formula  symmetry  system  theory  remark  trap level E<sub>t</sub> − E<sub>v</sub> (0/-) [eV]
BaNbSbO<sub>6</sub>  P-31c, #163  boron-for-oxygen substitution (B<sub>O</sub>)  ML-HSE06  further charges may be stable  3.5
double perovskite Sr<sub>2</sub>DyTaO<sub>6</sub>  -  tungsten-for-tantalum substitution (W<sub>Ta</sub>)  ML-HSE06  further charges may be stable; 4f levels left out  4.5
Bi<sub>2</sub>O<sub>2</sub>Se (bismuth oxyselenide)  P-3m1, #164  nitrogen-for-oxygen substitution (N<sub>O</sub>)  ML-r2SCAN with HSE06 band edges  further charges may be stable  0.1
InTe (indium monotelluride)  R3m, #160  antimony-for-tellurium substitution (Sb<sub>Te</sub>)  ML-r2SCAN+rVV10 with HSE06 band edges  further charges may be stable  0.0
BaAl2(P2O7)2  P-1  C on O's site  ML-HSE06  further charges may be stable  4.2
tetragonal lithium metaborate  -  nickel-for-lithium substitution (Ni<sub>Li</sub>)  ML-HSE06  further charges may be stable  7.3
BeSiAsP  I2<sub>1</sub>2<sub>1</sub>2<sub>1</sub>, #24  germanium-for-silicon substitution (Ge<sub>Si</sub>)  ML-DD-RSH-CAM  further charges may be stable  1.9
Sc<sub>3</sub>GaO<sub>6</sub>  R-3, #148  zinc-for-gallium substitution (Zn<sub>Ga</sub>)  ML-r2SCAN with HSE06 band edges  further charges may be stable  1.1
AlP (aluminum phosphide)  F-43m, #216  silicon-for-phosphorus substitution (Si<sub>P</sub>)  ML-HSE06  further charges may be stable  0.8
GaBN<sub>2</sub>  Pmc2<sub>1</sub>, #26  nitrogen vacancy (V<sub>N</sub>)  ML-HSE06  further charges may be stable  3.7
Na<sub>2</sub>Y<sub>2</sub>PaS<sub>6</sub>  C2/m, #12  protactinium vacancy (V<sub>Pa</sub>)  ML-DD-RSH-CAM  further charges may be stable  1.8
Ge<sub>4</sub>O<sub>3</sub>Te  P-1, #2  tellurium vacancy (V<sub>Te</sub>)  ML-DD-RSH-CAM  further charges may be stable  1.0
CaAgAsO4  Cmcm  Cr on As's site  ML-DD-RSH-CAM  further charges may be stable  2.8
FeSi4As4  P1  Te on As's site  ML-HSE06  further charges may be stable  1.8
BiIn2GaS6  P21/m  Mg on Ga's site  ML-HSE06  further charges may be stable  0.4
Ga<sub>2</sub>GeO<sub>5</sub>  Cmcm, #63  magnesium-for-gallium substitution (Mg<sub>Ga</sub>)  ML-DD-RSH-CAM  further charges may be stable  2.1